Estimates, from a fitted model

Columns: ML-estimated refractive index; ML-estimated forbidden gap [eV]; ML-estimated Debye temperature Θ_D [K]; ML-estimated thermal conductivity [W m⁻¹ K⁻¹]
Cs1 O3 Sb1: 1.76 4.10 262 2.54
Cl5 Cs3 Pb1 (No. 140): 1.67 4.25 124 0.346
Cr3 O14 Ta2 (No. 33): 2.18 2.04 306 3.89
TeW2O6: 2.48 2.01 272 3.10
O15 Pb5 Sn3 Ti2: 2.55 3.26 312 2.27
Zn0.04Cu0.96CrFeO4: 2.69 1.45 525 5.5
Ba0.75Sr0.25HBrO: 1.75 5.68 199 1.21
Be1 Cs2 O2: 1.74 4.06 190 1.13
F7 In1 Sr1 Zn1: 1.47 6.79 318 1.52
Ba4 Br1 F13 Sr2 Zn1: 1.55 7.24 295 1.05
Be2In3GeBr3O7: 1.85 3.67 296 2.42
Ge2 I1 Pr3 S8 (No. 15): 2.53 2.49 252 0.87
K1 Mo2 O8 Y1 (No. 15): 1.94 3.85 334 3.07
S12 Sb6 Se1: 3.54 1.65 213 1.24
As2 Cd3 O6 (No. 58): 1.97 3.20 263 2.25
Te0.96Se0.04O2: 2.28 3.49 236 1.80